All results below come from a machine-learned surrogate that estimates what the named method would give; none is a calculation or measurement. Some random noise has been added.

The surrogate r2SCAN functional places the segregation energy (dopant energy at the best interface site minus that inside the semiconductor) for the CaPb3/Si(001) heterointerface hosting the Fe interstitial (remark: an idealized interface) at -2.12 eV.
Surrogate r2SCAN puts the interface segregation energy for Sb substituting for Si placed at the NiSi2 (fluorite type)-on-SiGe(001) interface (remark: an idealized interface) at about -1.0 eV.
Next is Al occupying one Si site where C49-TiSi2 meets SiGe(001) (remark: an idealized interface), where surrogate r2SCAN puts the segregation energy (energy change on moving the dopant from inside the semiconductor to its most stable interface site) at -1.0 eV.
The surrogate r2SCAN number for the segregation energy per atom (most stable interface position minus a position inside the semiconductor) of interstitial S at the interface between ScSi and Ge(110) (remark: an idealized interface) is -2.9 eV.
